Formula; Space group; Functional; Elastic constant C13 [GPa]
AuCuMg3Se3S4; #11; ML-r²SCAN; 35
PtScTi2N; #123; ML-r²SCAN; 103
GeNi2; #180; ML-r²SCAN; 141
U4Mn3Ge3O19; P21/c; ML-r²SCAN+U; 93
Rh2MgCaO5; #14; ML-r²SCAN; 116
Sc6Zn5Ag; Cmmm; ML-r²SCAN; 67
IrRuCa; #74; ML-r²SCAN; 134
Li4KBO4; #14; ML-r²SCAN; 42
SnGa4K3Sb3Se5; #1; ML-r²SCAN; 15
MgNb2Al4; I4/mmm; ML-r²SCAN; 58
HfCu2Ge; #63; ML-r²SCAN; 113
CdAsP; #8; ML-r²SCAN+rVV10; 32
BiTe2; #12; ML-r²SCAN+rVV10; 18
Al2MgBaP; #44; ML-r²SCAN; 32
ZrNa2O3; #15; ML-r²SCAN; 45
Pt4Mg3Ti; #139; ML-r²SCAN; 121